In₀.₃₇₅Ga₀.₆₂₅As–Zn₀.₇₅Mg₀.₂₅Se₀.₆₈₇₅Te₀.₃₁₂₅ heterointerface, coherently strained to (001)-oriented Zn₀.₈₇₅Cd₀.₁₂₅Se
functional: ML-HSE06 + spin-orbit coupling
remark: this method failed a lab check
hole barrier from the first layer into the second: 0.61 eV

GaAs₀.₈₇₅P₀.₁₂₅–In₀.₀₆₂₅Al₀.₉₃₇₅As₀.₀₆₂₅P₀.₉₃₇₅ heterointerface, coherently strained to (001)-oriented Ge
functional: ML-HSE06 + spin-orbit coupling
remark: this method failed a lab check
hole barrier from the first layer into the second: 0.80 eV